The following values are all machine-learning estimates of the named functional's results, rather than calculations or measurements. Some random noise has been added.

If you need the defect binding energy (pair and separate parts all uncharged, positive means bound) for the C interstitial and Na at an interstitial site in adjacent positions in the Si lattice, ML-HSE06 gives 1.4 eV.
In the ML-HSE06 description of a single C adatom paired with Sb at a site normally held by Se at nearest-neighbour distance in monolayer WSe2, the defect-pair binding energy (all species neutral, positive for attraction) is 2.04 eV.
The short answer is that the ML-r2SCAN segregation energy (negative when the best interface site is more stable than a site inside the semiconductor) for a single Ru interstitial at the interface between YS and Si(111) (remark: an idealized interface) is -0.7 eV.
With exchange and correlation described by ML-r2SCAN+rVV10, the interfacial work of separation (both surfaces relaxed, impurity retained by the one that binds it more strongly) for an overlayer of Al3Sc(111) on C49-type TiSi2(111) with 10.7 atoms of F per square nanometre at the buried interface (remark: this method has passed no lab check, and failed one on pairs that react) is about 0.68 J/m2.
The ML-HSE06 value of the defect-pair binding energy (all species neutral, positive for attraction) for a single H atom replacing P paired with an extra Hf atom between lattice sites at nearest-neighbour distance in zinc-blende InP is 2.2 eV.
At the ML-HSE06 level, the association energy (energy released on pairing, with all species neutral) for a vacant O site paired with vanadium occupying one Hf site at nearest-neighbour distance in polar orthorhombic HfO2 is 0.57 eV.
Estimated relaxed film-substrate work of separation for V(110) on YOF(0001) (rhombohedral oxyfluoride structure) with 2.0 atoms/nm² of Si where the two meet (remark: not checked against measurements) (ML-r2SCAN): 0.91 J/m2.
In the case of CeO2 (Fm-3m) containing an extra Zn atom between lattice sites and an extra Li atom between lattice sites as nearest neighbours (remark: all defects neutral), the pairwise binding energy from ML-HSE06 is about 1.1 eV.
